Approximate values from a learned model for real and hypothetical materials (not simulated directly)

ML-r2SCAN+rVV10 with HSE06 band edges run on NiAl(110)/PbI2 monolayer (remark: this method failed a lab check) finished: Schottky barrier Φn = 0.47 eV
ML-r2SCAN+rVV10 with HSE06 band edges run on AuAl2(111)/GaTe monolayer (remark: this method failed a lab check) finished: Schottky barrier Φn = 0.56 eV
ML-r2SCAN+rVV10 with HSE06 band edges run on Nb(110)/WSi2N4 monolayer (remark: this method failed a lab check) finished: Schottky barrier Φn = 0.53 eV
ML-r2SCAN+rVV10 with HSE06 band edges run on Ti(0001)/arsenene monolayer (remark: this method failed a lab check) finished: Schottky barrier Φn = 1.14 eV
ML-r2SCAN+rVV10 with HSE06 band edges run on Ta2Se/MoSSe monolayer (Se side down) (remark: this method failed a lab check) finished: Schottky barrier Φn = 0.41 eV
ML-r2SCAN+rVV10 with HSE06 band edges run on monolayer WSSe (Se side down) on CoSi2(110) (remark: this method failed a lab check) finished: Schottky barrier Φn = 1.10 eV
ML-r2SCAN+rVV10 with HSE06 band edges run on Pt3Sn(111)/PtS2 monolayer (remark: this method failed a lab check) finished: Schottky barrier Φn = 1.05 eV
ML-r2SCAN+rVV10 with HSE06 band edges run on Hf(0001)/ZrNCl monolayer (remark: this method failed a lab check) finished: Schottky barrier Φn = -0.25 eV
ML-r2SCAN+rVV10 with HSE06 band edges run on VN(100)/WS2 monolayer (remark: this method failed a lab check) finished: Schottky barrier Φn = 0.30 eV
ML-r2SCAN+rVV10 with HSE06 band edges run on monolayer Bi2Se3 on Cu(100) (remark: this method failed a lab check) finished: Schottky barrier Φn = -0.80 eV
ML-r2SCAN+rVV10 with HSE06 band edges run on Ti2CCl2/GaTe monolayer (remark: this method failed a lab check) finished: Schottky barrier Φn = 1.13 eV
ML-r2SCAN+rVV10 with HSE06 band edges run on TaN(100)/α-In2Se3 monolayer (tetrahedral In down) (remark: this method failed a lab check) finished: Schottky barrier Φn = 0.15 eV
ML-r2SCAN+rVV10 with HSE06 band edges run on Hf(10-10)/TiS3 monolayer (remark: this method failed a lab check) finished: Schottky barrier Φn = -0.03 eV
ML-r2SCAN+rVV10 with HSE06 band edges run on monolayer Sb2Te3 on Sn(100) (remark: this method failed a lab check) finished: Schottky barrier Φn = -0.14 eV
ML-r2SCAN+rVV10 with HSE06 band edges run on Ca2N/antimonene monolayer (remark: this method failed a lab check) finished: Schottky barrier Φn = 0.63 eV
ML-r2SCAN+rVV10 with HSE06 band edges run on Pd(111)/WSSe monolayer (S side down) (remark: this method failed a lab check) finished: Schottky barrier Φn = 0.90 eV
ML-r2SCAN+rVV10 with HSE06 band edges run on Pt(111)/GeSe monolayer (remark: this method failed a lab check) finished: Schottky barrier Φn = 1.04 eV
ML-r2SCAN+rVV10 with HSE06 band edges run on Cu3Au(111)/MoSSe monolayer (S side down) (remark: this method failed a lab check) finished: Schottky barrier Φn = 0.39 eV
ML-r2SCAN+rVV10 with HSE06 band edges run on monolayer WS2 on ZrSiS (remark: this method failed a lab check) finished: Schottky barrier Φn = 1.09 eV
ML-r2SCAN+rVV10 with HSE06 band edges run on monolayer GeS on Mg(10-10) (remark: this method failed a lab check) finished: Schottky barrier Φn = 0.61 eV
ML-r2SCAN+rVV10 with HSE06 band edges run on Hf(0001)/TiS3 monolayer (remark: this method failed a lab check) finished: Schottky barrier Φn = -0.02 eV
ML-r2SCAN+rVV10 with HSE06 band edges run on Ag(100)/InSe monolayer (remark: this method failed a lab check) finished: Schottky barrier Φn = 0.12 eV
ML-r2SCAN+rVV10 with HSE06 band edges run on NbN(100)/TiS3 monolayer (remark: this method failed a lab check) finished: Schottky barrier Φn = 0.08 eV
ML-r2SCAN+rVV10 with HSE06 band edges run on Sb(0001)/Sb2Te3 monolayer (remark: this method failed a lab check) finished: Schottky barrier Φn = -0.22 eV
ML-r2SCAN+rVV10 with HSE06 band edges run on Pd(110)/SnO monolayer (remark: this method failed a lab check) finished: Schottky barrier Φn = 2.19 eV
ML-r2SCAN+rVV10 with HSE06 band edges run on In(101)/HfS2 monolayer (remark: this method failed a lab check) finished: Schottky barrier Φn = 0.24 eV
ML-r2SCAN+rVV10 with HSE06 band edges run on RuO2(110)/PbI2 monolayer (remark: this method failed a lab check) finished: Schottky barrier Φn = 1.17 eV
ML-r2SCAN+rVV10 with HSE06 band edges run on monolayer MoSe2 on NbSe2 (remark: this method failed a lab check) finished: Schottky barrier Φn = 1.63 eV
ML-r2SCAN+rVV10 with HSE06 band edges run on ZrSiS/Bi2Te3 monolayer (remark: this method failed a lab check) finished: Schottky barrier Φn = -0.26 eV
ML-r2SCAN+rVV10 with HSE06 band edges run on Cr(110)/HfSe2 monolayer (remark: this method failed a lab check) finished: Schottky barrier Φn = 0.30 eV
ML-r2SCAN+rVV10 with HSE06 band edges run on ZrSiS/PbI2 monolayer (remark: this method failed a lab check) finished: Schottky barrier Φn = 0.59 eV
ML-r2SCAN+rVV10 with HSE06 band edges run on Re(10-10)/GeS monolayer (remark: this method failed a lab check) finished: Schottky barrier Φn = 0.81 eV